compound & space group & system & functional & remark & result \\
\hline
GaGeMg$_{2}$(110) surface & Fm-3m & - & ML-BEEF-vdW, on RPBE's structures & - & energy of adsorption E$_{ad}$ of hydrogen at the BEEF-vdW level 0.01 eV \\
Ga$_{3}$LaTe$_{6}$ & P-31c & - & ML-r²SCAN & - & K$_{0}$ 15.6 GPa \\
rock-salt NdN (100) grown on cubic LaAlO$_{3}$ (110) & - & - & ML-r2SCAN+rVV10 with HSE06 band edges & 4f levels left out & ΔE$_{v}$ (NdN relative to LaAlO$_{3}$) 3.20 eV \\
hexagonal AlB$_{2}$ (10-11) on a rhombohedral B$_{6}$P (10-11) substrate & - & - & ML-r2SCAN+rVV10 & this method failed a lab check & work of interfacial separation 3.17 J/m² \\
Si$_{3}$N$_{4}$ (10−10) (β-silicon nitride structure) covered by Cu (111) & - & - & ML-r2SCAN+rVV10 with HSE06 band edges & - & E$_{c}$ − E$_{F}$ at the interface 3.70 eV \\
tetragonal TaO$_{2}$ (100) on top of cubic KTaO$_{3}$ (110), lattice match 2 & - & - & ML-r2SCAN+rVV10 with HSE06 band edges & this method failed a lab check & E$_{c}$ − E$_{F}$ at the interface -0.24 eV \\
As$_{32}$Te$_{18}$Se$_{50}$ glass (at.%) & - & - & an ML model of a learned potential & - & ρ 4.57 g cm⁻³ \\
tetragonal BaMoO$_{4}$ (001) grown on orthorhombic Sr$_{2}$Ta$_{2}$O$_{7}$ (010) & - & - & ML-r2SCAN+rVV10 with HSE06 band edges & - & ΔE$_{v}$ (BaMoO$_{4}$ relative to Sr$_{2}$Ta$_{2}$O$_{7}$) -0.35 eV \\
glassy Fe$_{76}$Cr$_{7}$B$_{17}$ (at.%) & - & - & ML-r²SCAN & a learned potential made the glass; the modulus is about 15% above a fully relaxed glass's & elastic modulus (E) 164 GPa \\
LaSb$_{2}$ (lanthanum diantimonide) & P2$_{1}$/c & (100) slab, from the bulk band edges & ML-r2SCAN+rVV10 & - & VBM depth below vacuum 3.80 eV \\
BeMgTe$_{2}$(001) surface & I-42d & - & ML-r2SCAN+rVV10 & - & VBM depth below vacuum 5.80 eV \\
O$_{13}$Ta$_{4}$Tl$_{4}$ & F-43m & neutral O vacancy, O-rich & ML-r²SCAN & - & defect formation energy 0.16 eV \\
Ca$_{3}$O$_{9}$Y$_{4}$ & R3 & - & ML-r²SCAN & - & static k value 16.7 \\
Ti (titanium) & P6$_{3}$/mmc & dilute Al dopant & ML-r²SCAN & - & dissolution energy from the elemental solute -1.01 eV \\
cubic Si (111) grown on monoclinic HfS$_{3}$ (001) & - & - & ML-r2SCAN+rVV10 with HSE06 band edges & - & ΔE$_{v}$ (Si relative to HfS$_{3}$) 0.79 eV \\
Fe5TaGaSnO & Pmn21 & (010) surface & ML-PBEsol & - & specific surface energy 1.46 J/m² \\